A fitted model's guesses

Calculations on VPt3Zn2 (P4/mmm) with ML-DFT (r2SCAN) yield a shear modulus of elasticity of 88 GPa. Calculations on the (116) surface of Ac8Cu7P16Rh (I4/mmm) with ML-DFT (PBEsol) yield an E_surf of 0.98 J/m². With ML-hybrid DFT (HSE06), we obtain for the (130) Ca4SbNSe surface (Cmcm) (from the bulk band edges) an IP of 3.26 eV. Calculations on Ti3Tl6Zn3Cu6SeS14 (P1) (temperature: 300) with ML-r2SCAN+rVV10 yield a direction-averaged phonon thermal conductivity of the isotopically pure crystal at 300 K from the Boltzmann transport equation with r2SCAN of 0.41 W m-1 K-1. Calculations on non-crystalline Si0.73Y0.27O1.16N0.47 with ML-DFT (r2SCAN) (remark: a learned potential made the glass) yield a low-frequency dielectric constant of 9.2. With ML-r2SCAN+rVV10, we obtain for orthorhombic Y4C5 (010) grown on orthorhombic Nb3B4 (001) (remark: this method failed a lab check) a work of separation per unit area of 3.38 J/m². With ML-DD-RSH-CAM, we obtain for a V(Cu) center in Cu2Al2OSe3 (C2) (remark: further charges may be stable) an acceptor ionization energy (0/−) of 0.24 eV. With ML-r2SCAN with HSE06 band edges, we obtain for an Al(In) center in In3AlP4 (P-43m) (under the most favorable growth conditions for the defect) (remark: further charges may be stable) a ΔHf (EF = E_VBM + Eg/2) of 0.00 eV. Calculations on LaYCu2O2Se2 (P4mm) with ML-DFT (r2SCAN) (remark: without LO-TO splitting) yield a highest optical phonon frequency at Γ of 479 cm-1. With ML-hybrid DFT (HSE06), we obtain for a Mo(V) center in Li8TaV7O24 (R3) (remark: further charges may be stable) a (+/0) thermodynamic transition level above the valence band edge of 3.42 eV. With ML-DFT (r2SCAN), we obtain for MgNbCr2 (Fm-3m) a plasma frequency of 3.71 eV. With ML-r2SCAN+rVV10, we obtain for C12H9F3Ag2Ti (P-1) a hole eff. mass of 3.3 m_0. Calculations on the (113) Mg3Pd4Si surface (P4/mmm) with ML-DFT (r2SCAN) yield an E_surf of 1.25 J/m². With ML-DFT (r2SCAN), we obtain for Zr3Ga2 (P4/mbm) a shear modulus of elasticity of 72 GPa. With ML-r2SCAN+rVV10, we obtain for non-crystalline Ge24Sb17P18Te41 (at.%) (remark: a learned potential made the glass) a density ρ of 5.31 g/cm3. Calculations on the (100) surface of FeSe2O5 (Pbcn) (from the bulk band edges) with ML-r2SCAN+U yield an IP of 5.68 eV. Calculations on FrLiReH9 (Pnma) with ML-DFT (r2SCAN) yield a static dielectric constant ε0 of 7.3. With ML-hybrid DFT (HSE06), we obtain for a Li(Zn) center in SrZnPF (P4/nmm) (remark: further charges may be stable) an acceptor ionization energy (0/−) of 0.03 eV. Calculations on cubic V3Si (100) grown on cubic TbHg (111), fit 2 with ML-r2SCAN+rVV10 (remark: this method failed a lab check) yield a work of separation per unit area of 2.95 J/m². With ML-r2SCAN+rVV10, we obtain for the Sb2Te3 monolayer/Ti (0001) interface an unrelaxed W_sep of 4.03 J/m². With ML-DFT (r2SCAN), we obtain for Ca4GdIn2BiO10 (Cmc2_1) an electron band mass of 0.67 m_0. Calculations on the PbI2 monolayer/PdBi2 interface with ML-r2SCAN+rVV10 with HSE06 band edges (remark: this method failed a lab check) yield an electron barrier height of -0.31 eV. With ML-r2SCAN+rVV10, we obtain for Os3RuSe2S6 (P2_1/c) an electron band mass of 0.41 m_0. With ML-hybrid DFT (HSE06), we obtain for Sr4O(O2)3 (C2/m) an estimated electronic band gap of 4.68 eV. With ML-r2SCAN+rVV10, we obtain for non-crystalline Ag7Ge11Te70S12 (at.%) (remark: a learned potential made the glass) a Young's modulus of elasticity of 23.0 GPa. With ML-hybrid DFT (HSE06), we obtain for a Si(Zr) center in SrZr(PO4)2 (P-1) (remark: further charges may be stable) an acceptor ionization energy (0/−) of 4.86 eV. Calculations on Zr3ZnCN6 (Cc) with ML-DFT (r2SCAN) (remark: without LO-TO splitting) yield a highest optical phonon frequency at Γ of 2022 cm-1. With ML-hybrid DFT (HSE06), we obtain for Ge2Mo9O27 (Cm) an estimated electronic band gap of 1.09 eV. Calculations on a C(As) center in Sr3As4 (Fdd2) with ML-r2SCAN+rVV10 with HSE06 band edges (remark: further charges may be stable) yield an acceptor ionization energy (0/−) of 0.98 eV. Calculations on Sr6NiAu2 (R-3) with ML-DFT (r2SCAN) yield a plasma frequency of 2.00 eV. Calculations on the In0.5625Al0.125Ga0.3125As/GaP heterojunction, pseudomorphic on Zn0.25Cd0.75Se(001) with ML-HSE06 + spin-orbit coupling (remark: this method failed a lab check) yield a VBO (In0.5625Al0.125Ga0.3125As − GaP) of -0.03 eV. With ML-r2SCAN+rVV10, we obtain for non-crystalline Ga11Se89 (at.%) (remark: a learned potential made the glass) a formation energy relative to the pure elements of -0.08 eV atom⁻¹.